Estimated by a model fitted to DFT

formula; space group; case; functional; result
4H-silicon carbide; P6₃mc, hexagonal; N-for-C substitution neighboring an As-for-C substitution (N_C–As_C); ML-estimated HSE06; binding energy (positive if they attract) (Fermi level at mid-gap) -0.39 eV
monoclinic hafnium oxide; P2₁/c, monoclinic; Hf self-interstitial neighboring a Te-for-O substitution (Hfᵢ–Te_O); estimated HSE06; binding energy (positive if they attract) (Te_O(+4) + Hf_i(+4) → Te_O–Hf_i(+8)) -2.34 eV